- Ni9Tl2NaO12 (I-43m): ML-r²SCAN spin polarisation of current 47 %
- InPd15Mn4 (P4/mmm): ML-r²SCAN spin polarisation of current 24 %